A fitted model's guesses for real and hypothetical materials (not first-principles results).

Li5BS4 (space group Pmmn), S on Li's site
functional: ML-DD-RSH-CAM
remark: further charges may be stable
(0/1+) charge transition level above the VBM: 1.9 eV

MgIn2GeN4 (space group Amm2)
functional: ML-DFT (r2SCAN)
formation energy per atom: -0.3 eV atom⁻¹

ScGa4Sb5 (space group Imm2), (110) surface, from the bulk band edges
functional: ML-hybrid DFT (HSE06)
valence band maximum below the vacuum level: 4.7 eV

ZnIn2S4 (zinc indium sulfide) (space group I-42m)
functional: ML-r²SCAN+rVV10, quasi-harmonic to first order
r²SCAN orientation-averaged coefficient of linear thermal expansion at 300 K: 7 ppm/K

LiAg2NbO4 (space group I-4)
functional: ML-DFT (r2SCAN)
hole effective mass: 4 mₑ

Rh2P(111)/LaCu2(10-11) interface
functional: ML-r²SCAN+rVV10
remark: this method failed a lab check
separation work: 2.9 J/m²

Bi(0001) on top of Ca-terminated CaTiO3(010)
functional: ML-r²SCAN+rVV10
remark: this method failed a lab check
ideal work of separation (W_sep): 0.4 J/m²

MnLaGeSe4 (space group P2_1)
functional: ML-DFT (r2SCAN)
electronic dielectric permittivity ε_el (r2SCAN meta-GGA): 9

VPt/ZnSe(110) contact
functional: ML-DFT (r2SCAN)
energy per unit interface area: 1.3 J/m²

glassy Si–B–Al–Zr–O–N (24.2 at.% Si, 10.4 at.% B, 5 at.% Al, 2.1 at.% Zr, 23.3 at.% O and 35 at.% N)
functional: ML-r²SCAN with HSE06's shift
remark: a learned potential made the glass; this method failed a lab check
predicted Tauc gap energy E_T: 4.0 eV

GdSi (gadolinium monosilicide) (space group Pnma)
functional: ML-DFT (r2SCAN)
resistivity ρ at 300 K: 39 μΩ-cm

Bi(0001) on top of NbN(110)
functional: ML-r²SCAN+rVV10
remark: this method failed a lab check
ideal work of separation (W_sep): 1.3 J/m²

KLi2MoF6 (space group C2)
functional: ML-r²SCAN+U
hole effective mass: 26 mₑ

In0.25Ga0.75As0.3125Sb0.6875/InGaSb (18.75% In), (001) orientation, at the in-plane lattice constant of AlSb
functional: ML-HSE06+SOC
remark: this method failed a lab check
VBO (In0.25Ga0.75As0.3125Sb0.6875 − In0.1875Ga0.8125Sb): -0.1 eV

UNi3 (space group P6_3/mmc), (10-10) facet
functional: ML-DFT (r2SCAN)
work function Φ: 4.2 eV

ZnCdSe (6.25% Zn)/Cd0.4375Mg0.5625S0.5Se0.5, (001) orientation, at the in-plane lattice constant of Zn0.125Cd0.875Se
functional: ML-HSE06+SOC
remark: this method failed a lab check
VBO (Zn0.0625Cd0.9375Se − Cd0.4375Mg0.5625S0.5Se0.5): 0.6 eV

Sr2Sc2O5 (space group Pbam)
functional: ML-PBE0
predicted bandgap: 5.5 eV

YMn2Al8W2 (space group Cmcm)
functional: ML-DFT (r2SCAN)
remark: without LO-TO splitting
highest optical phonon frequency at Γ: 415 cm-1

Mg3Zn2Hg2Te3Se4 (space group Pmn21)
functional: ML-r²SCANh
low-frequency dielectric constant: 11

Ca2BeZn8O11 (space group Pbca)
functional: ML-r²SCANh
predicted bandgap: 2.9 eV

Mg3Al10TeO20 (space group C2/m)
functional: ML-DFT (r2SCAN)
hole effective mass: 7 mₑ

HgIn2PaI6 (space group R3)
functional: ML-r²SCAN+rVV10
predicted bandgap: 1.1 eV

AuPS4 (space group P-1), As on S's site
functional: ML-DD-RSH-CAM
remark: further charges may be stable
acceptor ionization energy (1−/0): 1.8 eV

amorphous Sn68Cu12Fe12Ba8 oxide
functional: ML-r²SCAN+rVV10
remark: a learned potential made the glass
mass density ρ_m: 6.2 g/cm^3